* Cd2Se3TeZn2 (#5): ML-DD-RSH-CAM with spin-orbit coupling estimated energy band gap 2.0 eV
* amorphous Al0.5Si0.47Y0.03OxNy (N/(N+O) = 0.2): ML-r2SCAN meta-GGA (remark: a learned potential made the glass) energy of formation per atom -2.6 eV per atom
* Ga3N5S3Y4 (#115): ML-r²SCAN+D4 compression modulus 117 GPa
* Cu2Sr2Te5Th (#12): ML-r²SCAN and r²SCAN+rVV10 static k value 17
* RuB2 contact to AlSb (001): ML-r²SCAN with HSE06 band edges (remark: this method failed a lab check) Φ_Bn 0.9 eV
* As2Pt4Zr(211) surface (#136): an ML model of the study of adsorption in HSE06 (starting from r²SCAN's structures) S adsorption energy (HSE06) -1.5 eV
* Ba5Ir2O9 (#150): ML-HSE06 hybrid DFT electronic dielectric constant 4.6
* PrMg4Cu9Si3Rh (P63/mmc): ML-r2SCAN meta-GGA heat of formation -0.3 eV per atom
* Sr6Cr2Mo3OsO18 (P-1): ML-r²SCAN+U average electron effective mass 2.1 m_e
* CaMgO2 (#166): ML-HSEsol static k value 14
* Li3BN2 (I41/amd), N on B's site: ML-HSE06 hybrid DFT (remark: further charges may be stable) (1+/0) donor level above the valence band 1.7 eV
* InAs/GaAs on GaAs(001): ML-HSE06 with spin–orbit coupling (remark: this method failed a lab check) valence band lineup (first layer measured from the second layer) 0.4 eV
* Fe (#229), dilute solid solution of tin: ML-r2SCAN meta-GGA heat of solution with respect to the pure elemental solute 0.9 eV
* amorphous Hf0.49La0.39Nb0.12O1.865: ML-r²SCAN+rVV10 (remark: a learned potential made the glass) gravimetric density 7.5 g/cm3
* Sr2LaYMg2Ag4 (P4/mbm): ML-r2SCAN meta-GGA shear modulus 16 GPa
* BiDy3S6 (#5): ML-r2SCAN meta-GGA shear modulus 30 GPa
* B3O6Sc (#5), point defect B_Sc, in the growth regime where the defect forms most readily: ML-r²SCAN with HSE06 band edges (remark: further charges may be stable) E_form (E_F at midgap) 1.8 eV
* amorphous Si35Mg30Al27Ti8 oxide: an ML model of a learned potential specific mass 2.7 g/cm3
* NaO2Y(101) surface (#141), from the bulk band edges: ML-HSE06 hybrid DFT ionisation energy 5.7 eV
* Mg3OSn (#221): ML-r2SCAN meta-GGA α_V/3 at 300 K 18 10⁻⁶/K
* GeLa2Ni2Si (#187): ML-DFT (PBEsol) bulk resistivity at room temperature 61 micro-ohm cm
* BiFeIr3Pt3 (#1): ML-r2SCAN meta-GGA compression modulus 191 GPa
* KBi3Ge3 (Pmmn): ML-r2SCAN meta-GGA compression modulus 23 GPa
* amorphous Zr0.94Ti0.06O2: ML-r²SCAN+rVV10 (remark: a learned potential made the glass) ΔE_form -3.6 eV per atom
* Pd3Rh2Ti (#65): ML-r2SCAN meta-GGA estimated energy band gap 0.0 eV
* Al3Ge4Sc2 (#14): ML-r2SCAN meta-GGA estimated energy band gap 0.0 eV
* NdInO3 (P63cm), In and Nd on each other's sites, charge: 0: ML-r2SCAN meta-GGA total energy change on exchanging the positions of two nearby atoms 1.3 eV
* C3Ge7Nb12 (#194), point defect V_Ge×, Ge-rich: ML-r2SCAN meta-GGA defect formation enthalpy ΔH_f 2.2 eV
* bilayer of ZnC4H2S4(H2S)2: ML-r²SCAN+rVV10 (remark: this method failed a lab check) work of separation W_sep 0.24 J/m^2
* PrAlO3 (Pm-3m): ML-TASK (remark: 4f levels left out) estimated energy band gap 4.7 eV
* Ag2PdZn3 (#123): ML-r2SCAN meta-GGA plasma energy 8.2 eV
* amorphous Ge20Sb19Se61: ML-r²SCAN with HSE06's shift (remark: a learned potential made the glass; this method failed a lab check) estimated optical gap E_opt from Tauc extrapolation 1.5 eV